Estimates from a network trained on simulations for possibly hypothetical materials (not calculations)

amorphous C:H (34 at.% H, mass density 2.375 g cm⁻³) / ML-r²SCAN+rVV10 (remark: a learned potential made the glass) / Young's modulus (Y): 328 GPa
LuAlO3 [P6_3/mmc, #194], La atom occupying an Al lattice site / an ML model of the study of a defect (r²SCAN, against HSE06's band edges, with one trapped carrier's self-interaction removed) (remark: further charges may be stable) / ΔH_f of the defect at E_F = E_VBM + E_g/2 in its most favorable growth limit: 3.2 eV
Pt(111) contact to K2HgO2(001) / ML-r²SCAN+rVV10 with HSE06 band edges (remark: this method failed a lab check) / φ_Bn: 2.7 eV
Ta4Nb6Sn5N5 [P4/mnc, #128] / ML-DFT-r2SCAN / average linear thermal expansion coefficient at 300 K: 8 ppm/K
KMgF3(100) grown on SnS2(0001) / ML-r²SCAN+rVV10 with HSE06 band edges / valence band offset of KMgF3 with respect to SnS2: -1.7 eV
amorphous P76La24 oxide / ML-r²SCAN+rVV10 (remark: a learned potential made the glass) / mass density: 3.5 g/cc
FeNi6Pt [P4/mmm] / ML-PBEsol with spin–orbit coupling / intrinsic resistivity at 300 K: 3.6 μΩ-cm
Ta2V3Si [R-3m, #166] / ML-DFT-PBEsol / ΔH_f: -0.4 eV/atom
Zn9In6Pd5 [Pmna, #53] / ML-DFT-r2SCAN / elastic shear modulus: 36 GPa
VZn(111) slab [Cmcm, #63] / ML-DFT-PBEsol / surface energy σ: 2.0 J/m²
MoPt7 [P-6m2, #187] / ML-DFT-r2SCAN / elastic shear modulus: 64 GPa
Na2O2·8H2O(10-1) slab [C2/c, #15], from the bulk band edges / ML-DFT-HSE06 / ionization potential: 5.9 eV
InBi2W2ClO10 [P4/mmm, #123] / ML-DFT-r2SCAN / electronic dielectric permittivity ε_el (r2SCAN meta-GGA): 5.3
Ni5Hf3 [Amm2] / ML-DFT-r2SCAN / ΔH_f: -0.5 eV/atom
interface of Cd0.8125Zn0.1875Se with In0.8125Al0.1875As0.9375P0.0625 on a (001) InP substrate / ML-HSE06 with spin–orbit coupling (remark: this method failed a lab check) / valence band offset of Zn0.1875Cd0.8125Se with respect to In0.8125Al0.1875As0.9375P0.0625: -0.7 eV
Hg2In4O2SeS4F2 [P1, #1] / ML-r²SCAN+rVV10 / elastic shear modulus: 16 GPa
LiBaAlP2 [C2/m, #12], P-on-Li antisite defect / ML-DFT-HSE06 (remark: further charges may be stable) / charge-state transition level (1+/0) referenced to the VBM: 1.0 eV
Fe2Ti3P6O24Te [P1, #1] / ML-r²SCAN+U (remark: without LO-TO splitting) / top zone-centre optical mode: 1209 cm^-1
Al0.125Ga0.875N/In0.3125Al0.6875N on Al0.1875Ga0.8125N(10−10) / ML-HSE06 with spin–orbit coupling (remark: this method failed a lab check) / conduction band offset of In0.3125Al0.6875N with respect to Al0.125Ga0.875N: -0.4 eV
amorphous Te-S-Ga-Se-Ge (19 at.% S, 19 at.% Ga, 18 at.% Se and 14 at.% Ge, balance Te) / ML-DFT-HSE06 (remark: a learned potential made the glass) / estimated band gap (tail states excluded): 1.7 eV
LuAl2P2(01-12) slab [P-3m1, #164] / ML-DFT-r2SCAN / vacuum work function: 3.8 eV
interface of In0.75Ga0.25As0.75Sb0.25 with In0.875Al0.125As0.8125P0.1875 on a (001) GaSb substrate / ML-HSE06 with spin–orbit coupling (remark: this method failed a lab check) / valence band offset of In0.75Ga0.25As0.75Sb0.25 with respect to In0.875Al0.125As0.8125P0.1875: 0.3 eV
Sb [R-3m], dilute Si solute / ML-r²SCAN+rVV10 / solution energy relative to the elemental solute: 0.7 eV
La2AsTe(103) slab [P4/mmm, #123] / ML-DFT-r2SCAN / r²SCAN adsorption energy of H: 0.1 eV